CuHg2BS4 (I-4), interstitial K by an ML model of the study of a defect (r2SCAN, against HSE06's band edges) (remark: further charges may be stable) -> energy of formation of the defect with the Fermi energy at the gap centre, in the growth limit that favours it 3.17 eV
Ta4GeSi7 (P3_212, #153) by ML-DFT-r2SCAN -> shear modulus 153 GPa
Ba3YCoMo2O12 (P-31c, #163) by ML-r2SCAN+U -> K0 125 GPa
Al6Ga2SbAs7 (Pmn2_1, #31), neutral missing aluminum atom (v_Al), Al-rich growth conditions by ML-r2SCAN+rVV10 -> E_f 3.78 eV
GaZr4Sb3 (P63/mmc) by ML-DFT-r2SCAN -> K0 103 GPa
Ag(001) on LiNbO3(11−20) (lithium niobate structure) by ML-r2SCAN+rVV10 (remark: this method failed a lab check) -> interface separation energy 0.65 J/m²
Ag2ZnSiTe4 (I-4) by ML-DFT-r2SCAN -> ε∞ (r2SCAN) 9.1
InNiSb2Cl2F13 (P3m1, #156) by ML-r2SCAN+U+rVV10 -> hole effective mass mp* 17.7 m_e
SrPd4Ga (Pnma), (100) surface by ML-DFT-r2SCAN -> E_vac − EF 3.29 eV
Ba(110) on TiSi2(001) (C49 structure) by ML-r2SCAN+rVV10 (remark: this method failed a lab check) -> interface separation energy 1.69 J/m²
glassy yttrium indium oxide (In/(Y+In) = 0.14) by ML-DFT-r2SCAN (remark: a learned potential made the glass) -> static dielectric constant 18.0
Mg3Hg3W2Se12 (P1) by ML-r2SCAN, averaged at 300 K, over all directions -> mean hole effective mass mh* 1.64 m_e